Learned estimates of DFT results for materials that may not exist (not first-principles results)

crystal, space group, method, remark, result
"In₀.₅Al₀.₃₇₅Ga₀.₁₂₅As/AlGaAs (Al content 43.75%) heterojunction, strained to GaAs (001)", -, ML-HSE06 with spin–orbit coupling, this method failed a lab check, barrier height for holes going from the first layer to the second layer 0.21 eV
VSi₂ deposited on β-Ga₂O₃(2̄01), -, ML-r2SCAN, -, interfacial energy 0.05 J m⁻²
"AlGaAs (Al content 12.5%)/Al₀.₂₅Ga₀.₇₅As₀.₃₇₅P₀.₆₂₅ heterojunction, strained to GaAs₀.₂₅Sb₀.₇₅ (001)", -, ML-HSE06 with spin–orbit coupling, this method failed a lab check, barrier height for holes going from the first layer to the second layer 0.17 eV
orthorhombic NaRhSn(101) slab, "Pnma, #62", ML-r2SCAN, -, WF 3.00 eV
Sr0.5Pb0.5SnO3/KTaO3 on NaNbO3(001), -, an ML model of a dielectric-dependent hybrid with spin–orbit coupling, this method failed a lab check, barrier height for holes going from the first layer to the second layer 0.93 eV
TiCu deposited on AlP(110), -, ML-r2SCAN with HSE06 band edges, this method failed a lab check, φ_Bn 0.51 eV
Ba3Se2S, P-3m1, ML-r2SCAN and r2SCAN+rVV10, -, ε_s 12.0
monoclinic Zr₃Ni₂Bi₄, "C2/m, #12", ML-HSE06, -, predicted band gap 0.00 eV